Neural-network predictions for possibly hypothetical materials (not simulated directly)

Crystal, Theory, Remark, Formation energy [eV/atom]
non-crystalline Co49Fe23Mo28, ML-r2SCAN, a learned potential made the glass, 0.2
Al58Te42 glass, ML-r2SCAN, a learned potential made the glass, -0.2
As17S20Ta36Te27 glass, ML-r2SCAN+rVV10, a learned potential made the glass, -0.5
Si0.5Mg0.27Sr0.23O1.5 glass, ML-r2SCAN+rVV10, a learned potential made the glass, -3.1
Ag10Se74Si16 glass, ML-r2SCAN+rVV10, a learned potential made the glass, -0.1
amorphous Nb55H45 at 1.895 g/cm³, ML-r2SCAN+rVV10, a learned potential made the glass, -0.1
Nb0.43Ti0.37W0.11Si0.09O2.325 glass, ML-r2SCAN+rVV10, a learned potential made the glass, -2.9
Hf0.81Mg0.15La0.04O1.83 glass, ML-r2SCAN+rVV10, a learned potential made the glass, -3.7